Estimates, from a fitted model

# ML-estimated elastic constant C13 [GPa]; ML-estimated melting point [K]
Eu₃Ta₂Al₂Ga₃O₁₇ is 110, 1959
Ca0.97Zn0.03H2O2 is 8.9, 1005
Mg₀.₉₉In₀.₀₁O₂K₂ is 29.4, 1290
CoCl₃ is 13.5, 515
Mn3Au is 58, 1496
NiGeO₃ is 119, 1886
KLiO₄Se is 19.4, 902
GdMn₂SiPb is 43.2, 1462